RhF3 (R-3c), O on F's site by ML-HSE06 (remark: further charges may be stable) → (+/0) charge transition level above the VBM 0.32 eV
InCuSiS4 (I-4), Br_{S} center by ML-HSE06 (remark: further charges may be stable) → (+/0) charge transition level above the VBM 2.11 eV
Zn3As2O8 (P21/c), Te_{As} center by ML-HSE06 (remark: further charges may be stable) → (+/0) charge transition level above the VBM 3.53 eV
Tb2Ag2O2TeSe (P4mm), Se vacancy by ML-DD-RSH-CAM (remark: further charges may be stable; 4f levels left out) → (+/0) charge transition level above the VBM 0.57 eV
SnSi3O8 (Immm), interstitial Si by ML-HSE06 (remark: further charges may be stable) → (+/0) charge transition level above the VBM 4.21 eV
SrCa2Ga6SnTe4S7 (C2/c), Te on Ca's site by ML-DD-RSH-CAM (remark: further charges may be stable) → (+/0) charge transition level above the VBM 0.62 eV
BeHgTe2 (I-42d), Al_{Be} center by ML-r2SCAN+rVV10 with HSE06 band edges (remark: further charges may be stable) → (+/0) charge transition level above the VBM 1.86 eV
Mg5SeS4 (I4/m), interstitial Mg by ML-r2SCAN with HSE06 band edges (remark: further charges may be stable) → (+/0) charge transition level above the VBM 3.43 eV
Ba3Zr2S7 (Pca21), Ge on Zr's site by ML-HSE06 (remark: further charges may be stable) → (+/0) charge transition level above the VBM 0.25 eV
ScVO4 (Cmcm), Hf on Sc's site by ML-DD-RSH-CAM (remark: further charges may be stable) → (+/0) charge transition level above the VBM 4.33 eV
ZnCO3 (R-3c), Al_{Zn} center by ML-r2SCAN with HSE06 band edges (remark: further charges may be stable) → (+/0) charge transition level above the VBM 5.09 eV
Ti3Pb2O8 (C2/m), H_{i} center by ML-DD-RSH-CAM (remark: further charges may be stable) → (+/0) charge transition level above the VBM 2.70 eV
Cs4FeSbO6 (Amm2), O vacancy by ML-DD-RSH-CAM (remark: further charges may be stable) → (+/0) charge transition level above the VBM 3.23 eV
InH3 (R-3c), V_{H} center by ML-HSE06 (remark: further charges may be stable) → (+/0) charge transition level above the VBM 2.05 eV
ScYO3 (P63cm), V_{Y} center by ML-HSE06 (remark: further charges may be stable) → (+/0) charge transition level above the VBM 1.04 eV
AgHg2AlS4 (I-42m), Si on Al's site by ML-r2SCAN with HSE06 band edges (remark: further charges may be stable) → (+/0) charge transition level above the VBM 1.53 eV
CdF2 (P42/mnm), O_{F} center by ML-HSE06 (remark: further charges may be stable) → (+/0) charge transition level above the VBM 0.62 eV
In3AlS6 (R3), interstitial Al by ML-DD-RSH-CAM (remark: further charges may be stable) → (+/0) charge transition level above the VBM 2.33 eV
RbCdCl3 (Pnma), S on Cl's site by ML-r2SCAN+rVV10 with HSE06 band edges (remark: further charges may be stable) → (+/0) charge transition level above the VBM 1.69 eV
Ta3ScO9 (P21/m), V_{O} center by ML-r2SCAN with HSE06 band edges (remark: further charges may be stable) → (+/0) charge transition level above the VBM 4.23 eV
Te (P3121), F_{Te} center by ML-HSE06 (remark: further charges may be stable) → (+/0) charge transition level above the VBM 0.20 eV
TiBaTeO6 (P312), F_{O} center by ML-HSE06 (remark: further charges may be stable) → (+/0) charge transition level above the VBM 3.36 eV
Al2NiTe4 (I-4), Te_{i} center by ML-r2SCAN+rVV10 with HSE06 band edges (remark: further charges may be stable) → (+/0) charge transition level above the VBM 0.53 eV
HfAg2F6 (P-62m), S_{F} center by ML-r2SCAN with HSE06 band edges (remark: further charges may be stable) → (+/0) charge transition level above the VBM 1.47 eV
InSiO3 (P-31m), N_{O} center by ML-DD-RSH-CAM (remark: further charges may be stable) → (+/0) charge transition level above the VBM 1.29 eV
NdC6N9 (Cmcm), N vacancy by ML-HSE06 (remark: further charges may be stable; 4f levels left out) → (+/0) charge transition level above the VBM 2.99 eV
MgZn3S4 (I-42m), Ho on Zn's site by ML-r2SCAN with HSE06 band edges (remark: further charges may be stable; 4f levels left out) → (+/0) charge transition level above the VBM 3.47 eV
Cd2GaAsS2 (P-1), Ga on Cd's site by ML-r2SCAN+rVV10 with HSE06 band edges (remark: further charges may be stable) → (+/0) charge transition level above the VBM 1.59 eV
Ca5GeP2 (P21/m), V_{Ca} center by ML-HSE06 (remark: further charges may be stable) → (+/0) charge transition level above the VBM 0.16 eV
FeCd3Te4 (F-43m), Te_{i} center by ML-HSE06 (remark: further charges may be stable) → (+/0) charge transition level above the VBM 0.33 eV
Ba2GeTe4 (C2/m), Ba_{Ge} center by ML-DD-RSH-CAM (remark: further charges may be stable) → (+/0) charge transition level above the VBM 0.53 eV
Ti4BaO9 (Pmmn), H_{i} center by ML-DD-RSH-CAM (remark: further charges may be stable) → (+/0) charge transition level above the VBM 4.37 eV